Surrogate-model predictions

crystal & symmetry & system & functional & remark & result \\
\hline
monoclinic hafnia & P2$_1$/c & nearest-neighbor v$_{O}$–Mn$_{i}$ pair & ML-HSE06 & shallow levels aren't counted & (+4/+3) thermodynamic transition level below the conduction band edge 3.71 eV \\
4H-silicon carbide & - & nearest-neighbor N$_{Si}$–Sc$_{Si}$ pair & ML-estimated HSE06 & shallow levels aren't counted & (+1/0) thermodynamic transition level above the valence band edge 0.26 eV \\
monoclinic zirconium dioxide & P2$_1$/c & nearest-neighbor Ga$_{O}$–v$_{Zr}$ pair & ML-predicted HSE06 & - & E$_b$ (positive = bound) for (Ga$_{O}$–v$_{Zr}$)′′′′ from Ga$_{O}^{×}$ + v$_{Zr}$′′′′ 2.03 eV \\
α-aluminum oxide & R-3c & nearest-neighbor Ag$_{Al}$–Re$_{Al}$ pair & ML-estimated HSE06 & shallow levels aren't counted & (-1/-2) thermodynamic transition level above the valence band edge 5.58 eV \\
wurtzite GaN & P63mc & Sn on Ga's site next to Te on N's site & ML-HSE06 & shallow levels aren't counted & (+2/+1) thermodynamic transition level above the valence band edge 3.16 eV \\